Estimates, from a fitted model

# ML-estimated volume per atom [Å³ per atom]; ML-estimated enthalpy of formation from the elements [eV/atom]; ML-estimated total thermal conductivity [W/(cm K)]; ML-estimated Debye temperature θ_D [K]; ML-estimated Young's modulus [GPa]
Dy0.25Y0.75PdGa2: 18.3 -0.82 0.17 320 140
Sb4ReBrO4 (P21/c): 22 -1.07 0.017 200 46.2
KSmSnSe4: 31 -1.30 0.009 170 31.3
Bi4B: 29 0.10 0.08 110 32.5
Gd5C2Cl9: 24 -2.15 0.012 230 51
Ca2BaAs2(H2O5)2: 12.1 -2.13 0.016 390 82
K3Co2O4: 17.4 -1.49 0.027 290 44.2
TmGa2Si (Cmcm): 18.2 -0.54 0.25 320 128